# ML estimates for materials that may not exist

Q: What does ML-r²SCAN give for Zr11Nb7W2 (P4/mmm)?
A: The (ρλ)_max (worst transport axis) is 15.6 ×10⁻¹⁶ Ω m².

Task: estimate the ML-r²SCAN result for Zr2Ni2Au (P4/mbm).
Answer: spectral width of the hyperbolic regime 0.000 eV

Task: estimate the ML-r²SCAN+rVV10 result for Ga2Bi2Sb3Au3S10 (P-1) (at 300 K).
Answer: median speed of heat-carrying phonons 1.22 km/s

Q: What does ML-r²SCAN give for ThPtGe (Pnma)?
A: The density of states at the Fermi energy is 0.407 per eV per atom.